Surrogate-model predictions for materials that may not exist.

We ran ML-r2SCAN on a film of crystalline NbZr on a-ZrO2 (remark: a learned potential made the glass) and found that its unrelaxed W_sep is 4.0 J m⁻².

When a film of Re3Zr on a-Al2O3, with 2 interfacial O atoms per nm² is calculated with ML-r2SCAN (remark: a learned potential made the glass), the unrelaxed W_sep is 2.9 J m⁻².